Machine-learning estimates, not calculations

hexagonal La2O3 (space group P-3m1), Al on La's site next to B on La's site by ML-estimated HSE06 hybrid DFT → binding energy (positive if they attract) (Al_La(0) + B_La(0) → Al_La–B_La(0)) 0.35 eV
alpha-Al2O3 (space group #167), Be–Fe complex (BeAl–FeAl) by estimated HSE06 hybrid DFT → binding energy (positive if they attract) (Be_Al(-1) + Fe_Al(-2) → Be_Al–Fe_Al(-3)) -0.73 eV
bixbyite Sc2O3, S interstitial migration, q = 0 by estimated r2SCAN meta-GGA → migration barrier 1.39 eV
AlAs, Re–Li complex (Re_Al–Li_i) by ML-predicted HSE06 hybrid DFT → binding energy (positive if they attract) (between neutral defects) 0.83 eV
3C-SiC (space group F-43m), Na on C's site next to a vacancy of Si by ML-predicted HSE06 hybrid DFT (remark: shallow levels aren't counted) → transition level above valence band (-1/-2) 2.15 eV
CuAu-I ordered GaInAs2, Mn–Nb complex (MnGa–NbGa), alloy in an ordered configuration by ML-predicted HSE06 hybrid DFT (remark: shallow levels aren't counted) → transition level above valence band (+1/-1) 0.58 eV
wurtzite AlN (space group P63mc), Ca on Al's site next to interstitial Fe by ML-estimated HSE06 hybrid DFT → binding energy (positive if they attract) (Fermi level at the valence band's top) 0.62 eV
BeO (space group P63mc), As migration by the vacancy mechanism, wurtzite, on O's site, paired with a vacancy of O, charge +1 by estimated r2SCAN meta-GGA → migration barrier 3.39 eV
GaAs, vacancy-assisted diffusion of substitutional I on As sites, q = -1 by surrogate r2SCAN meta-GGA → migration barrier 3.1 eV
rutile (TiO2), Si–vacancy complex (SiTi–VO) by estimated HSE06 hybrid DFT → binding energy (positive if they attract) (Si_Ti(0) + v_O(+1) → Si_Ti–v_O(+1)) -0.02 eV
ZnGaInO4 (space group #10), Mg–Y complex (MgGa–YIn), alloy in an ordered configuration by ML-estimated HSE06 hybrid DFT (remark: shallow levels aren't counted) → transition level above valence band (+1/0) 0.13 eV
Si, Cu–Cu complex (Cu_i–Cu_i) by surrogate HSE06 hybrid DFT → binding energy (positive if they attract) (Cu_i(0) + Cu_i(0) → Cu_i–Cu_i(0)) 0.63 eV
garnet Al5Y3O12, Sc interstitial migration, q = +3 by ML-estimated r2SCAN meta-GGA → migration barrier 1.08 eV
α-SnO (space group #129), Sr–W complex (SrSn–WSn) by ML-predicted HSE06 hybrid DFT → binding energy (positive if they attract) (Sr_Sn(0) + W_Sn(+2) → Sr_Sn–W_Sn(+2)) 0.04 eV
bixbyite Y2O3, Cd interstitial migration, q = +2 by estimated HSE06 hybrid DFT → migration barrier 1.01 eV
monoclinic ZrO2 (space group #14), Ca–vacancy complex (CaZr–VZr) by surrogate HSE06 hybrid DFT → binding energy (positive if they attract) (Ca_Zr(-2) + v_Zr(-2) → Ca_Zr–v_Zr(-4)) 0.29 eV